A fitted model's guesses for possibly hypothetical materials.

Y6PtIn intermetallic (I4/mmm, no. 139) by ML-r2SCAN -> bulk modulus 54 GPa
YGaBr4 (yttrium gallium bromide) (Pnna, no. 52), (001)-oriented surface by ML-r2SCAN -> surface energy σ 0.07 J m-2
non-crystalline As-Te-Sb (39 at.% Te and 22 at.% Sb, balance As) by ML-r2SCAN+rVV10 (remark: a learned potential made the glass) -> formation energy 0.08 eV per atom
non-crystalline indium tin magnesium oxide (Sn/(In+Sn+Mg) = 0.29, Mg/(In+Sn+Mg) = 0.27) by ML-r2SCAN+rVV10 (remark: a learned potential made the glass) -> E 119 GPa